Predictions of a model fitted to DFT for real and hypothetical materials (not calculations)

We ran ML-r²SCAN on tetragonal Ta₂HfMo in #123 and found that its enthalpy of formation is 0.0 eV/atom.

We ran ML-r2SCAN with HSE06 band edges on a sulfur-for-fluorine substitution in monoclinic SrYF₅ in #15 (remark: further charges may be stable) and found that its (+1/0) charge transition level above the VBM is 3.8 eV.

We ran ML-r²SCAN on the (20-21) surface of Sc3V in P63/mmc and found that its work function φ is 3.3 eV.

When the junction between Al₀.₈₇₅Ga₀.₁₂₅As₀.₈₇₅P₀.₁₂₅ and Ge, pseudomorphic on GaAs(001) is calculated with ML-HSE06+SOC (remark: this method failed a lab check), the E_v(Al₀.₈₇₅Ga₀.₁₂₅As₀.₈₇₅P₀.₁₂₅) - E_v(Ge) is -1.2 eV.

When orthorhombic Mg₃PdPt₁₅Se₁₇S₂ in #69 is calculated with ML-r²SCAN, the isotopically pure average lattice thermal conductivity at room temperature (r2SCAN, BTE) is 11 W/(m K).

We ran ML-r2SCAN+D3 on a-Te₀.₈₉Si₀.₀₆Ge₀.₀₅ (remark: a learned potential made the glass) and found that its predicted E_g (without band tails) is 0.9 eV.

We ran ML-r2SCAN+rVV10 with HSE06 band edges on BaSi₂O₅(100) on a CsCl(110) substrate, lattice match 2 and found that its E_v(BaSi₂O₅) - E_v(CsCl) is -0.2 eV.

We ran ML-r²SCAN on a-HfO₂ covered by crystalline OsRe (remark: a learned potential made the glass) and found that its rigid work of separation is 1.9 J m-2.

We ran ML-r2SCAN+rVV10 on amorphous Al43Zr40Co17 oxide (remark: a learned potential made the glass) and found that its formation energy is -3.2 eV/atom.

When amorphous Si95Y5 oxide is calculated with ML-r2SCAN+rVV10 (remark: a learned potential made the glass), the Young modulus is 68 GPa.

When a-Sn₀.₅₄Si₀.₂₁In₀.₁₅Zn₀.₁O₁.₈₂ is calculated with ML-r2SCAN+rVV10 (remark: a learned potential made the glass), the Young modulus is 106 GPa.

When the Rh(111)/TaN-terminated tungsten carbide-type TaN(10−11) interface is calculated with ML-r2SCAN+rVV10 (remark: this method failed a lab check), the interfacial work of separation is 4.2 J m-2.

When tetragonal CrMn₃Ni₁₂ in #123 is calculated with ML-r²SCAN, the predicted energy gap is 0.0 eV.

We ran ML-r²SCAN on hexagonal Zr₂Te in #194 and found that its enthalpy of formation is -0.7 eV/atom.

When hexagonal Ti₂Co₁₂Sb₇ in #174 is calculated with ML-r²SCAN, the enthalpy of formation is 0.0 eV/atom.

We ran ML-r2SCAN+rVV10 on amorphous Sb32Ge14Se54 (remark: a learned potential made the glass) and found that its Young modulus is 21 GPa.